At the ML-HSE06 hybrid DFT level, amorphous 24.5Sc2O3·46SiO2·19.4Y2O3·10.1SrO (remark: a learned potential made the glass) shows a predicted gap with tail states of 5.48 eV.
According to ML-HSE06 hybrid DFT, melt-quenched amorphous Ga0.18Si0.26As0.1S0.46 (remark: a learned potential made the glass) has a predicted gap without tail states of 2.53 eV.
According to ML-HSE06 hybrid DFT, melt-quenched amorphous aluminum silicon scandium magnesium oxynitride (Si/(Al+Si+Sc+Mg) = 0.33, Sc/(Al+Si+Sc+Mg) = 0.17, Mg/(Al+Si+Sc+Mg) = 0.08, N/(N+O) = 0.13) (remark: a learned potential made the glass) has a predicted gap with tail states of 4.60 eV.
At the ML-HSE06 hybrid DFT level, amorphous Te14As8S78 (remark: a learned potential made the glass) shows a predicted gap without tail states of 2.34 eV.
According to ML-HSE06 hybrid DFT, melt-quenched amorphous Ge0.2Si0.17Sb0.09Te0.26S0.28 (remark: a learned potential made the glass) has a predicted gap without tail states of 1.85 eV.
At the ML-r2SCAN meta-GGA level, amorphous Si63Sc32Ta5 oxynitride with 19% N (remark: a learned potential made the glass) shows a predicted gap with tail states of 3.32 eV.
At the ML-HSE06 hybrid DFT level, melt-quenched amorphous silicon aluminum yttrium lanthanum oxynitride (Al/(Si+Al+Y+La) = 0.18, Y/(Si+Al+Y+La) = 0.14, La/(Si+Al+Y+La) = 0.1, N/(N+O) = 0.24) (remark: a learned potential made the glass) shows a predicted gap with tail states of 4.60 eV.
According to ML-r²SCAN+D3, melt-quenched amorphous As0.48Te0.48Se0.04 (remark: a learned potential made the glass) has a predicted gap without tail states of 1.04 eV.
According to ML-HSE06 hybrid DFT, melt-quenched amorphous Si0.07As0.4Sb0.05S0.48 (remark: a learned potential made the glass) has a predicted gap without tail states of 2.43 eV.
According to ML-r²SCAN+D3, melt-quenched amorphous Sb0.26Te0.32Se0.42 (remark: a learned potential made the glass) has a predicted gap without tail states of 0.99 eV.
At the ML-r2SCAN meta-GGA level, melt-quenched amorphous silicon scandium oxynitride (Sc/(Si+Sc) = 0.32, N/(N+O) = 0.32) (remark: a learned potential made the glass) shows a predicted gap with tail states of 3.18 eV.
At the ML-r²SCAN+D3 level, melt-quenched amorphous Ge0.22Te0.09Se0.69 (remark: a learned potential made the glass) shows a predicted gap without tail states of 1.63 eV.
At the ML-HSE06 hybrid DFT level, amorphous Ge51Ta32Sr17 oxynitride with 29% N (remark: a learned potential made the glass) shows a predicted gap with tail states of 3.60 eV.
According to ML-r²SCAN+D3, melt-quenched amorphous Si0.24Te0.14Se0.62 (remark: a learned potential made the glass) has a predicted gap without tail states of 1.78 eV.
At the ML-HSE06 hybrid DFT level, melt-quenched amorphous Ga0.14Ge0.51Se0.09S0.26 (remark: a learned potential made the glass) shows a predicted gap without tail states of 1.78 eV.
At the ML-r2SCAN meta-GGA level, amorphous Cr52Y44Ti4 oxide (remark: a learned potential made the glass) shows a predicted gap with tail states of 2.55 eV.
According to ML-HSE06 hybrid DFT, melt-quenched amorphous silicon titanium oxynitride (Ti/(Si+Ti) = 0.44, N/(N+O) = 0.33) (remark: a learned potential made the glass) has a predicted gap with tail states of 2.94 eV.
According to ML-HSE06 hybrid DFT, amorphous Sb14Ge11S75 (remark: a learned potential made the glass) has a predicted gap without tail states of 2.54 eV.
At the ML-r²SCAN+D3 level, melt-quenched amorphous Ge0.21Si0.06Sb0.06Se0.18S0.49 (remark: a learned potential made the glass) shows a predicted gap without tail states of 2.21 eV.
According to ML-r2SCAN meta-GGA, amorphous Sr55Sb45 oxynitride with 24% N (remark: a learned potential made the glass) has a predicted gap with tail states of 2.35 eV.
According to ML-HSE06 hybrid DFT, melt-quenched amorphous Sr0.41Mg0.35Si0.24O1.24 (remark: a learned potential made the glass) has a predicted gap with tail states of 4.80 eV.
At the ML-r2SCAN meta-GGA level, amorphous Al45Sr30Si25 oxide (remark: a learned potential made the glass) shows a predicted gap with tail states of 4.15 eV.
According to ML-r²SCAN+D3, melt-quenched amorphous Ga0.15Ge0.07As0.12Se0.61S0.05 (remark: a learned potential made the glass) has a predicted gap without tail states of 1.61 eV.
According to ML-r²SCAN+D3, melt-quenched amorphous Ge0.17Si0.21Se0.62 (remark: a learned potential made the glass) has a predicted gap without tail states of 2.01 eV.
At the ML-HSE06 hybrid DFT level, melt-quenched amorphous Al0.44Si0.38Ta0.11Ti0.07O1.835 (remark: a learned potential made the glass) shows a predicted gap with tail states of 4.62 eV.
At the ML-r²SCAN+D3 level, melt-quenched amorphous Ge0.12Si0.12Sb0.76 (remark: a learned potential made the glass) shows a predicted gap without tail states of 1.08 eV.
According to ML-r2SCAN meta-GGA, amorphous Si70Y30 oxide (remark: a learned potential made the glass) has a predicted gap with tail states of 4.73 eV.
According to ML-r2SCAN meta-GGA, amorphous Si68Sc18Al14 oxide (remark: a learned potential made the glass) has a predicted gap with tail states of 4.40 eV.
At the ML-r2SCAN meta-GGA level, amorphous Sc84Si16 oxide (remark: a learned potential made the glass) shows a predicted gap with tail states of 4.11 eV.
At the ML-HSE06 hybrid DFT level, melt-quenched amorphous silicon magnesium oxynitride (Mg/(Si+Mg) = 0.34, N/(N+O) = 0.32) (remark: a learned potential made the glass) shows a predicted gap with tail states of 4.33 eV.
According to ML-r2SCAN meta-GGA, melt-quenched amorphous Ta0.37Al0.36La0.27O1.87 (remark: a learned potential made the glass) has a predicted gap with tail states of 4.07 eV.
At the ML-HSE06 hybrid DFT level, amorphous Si77Y13Al10 oxide (remark: a learned potential made the glass) shows a predicted gap with tail states of 5.97 eV.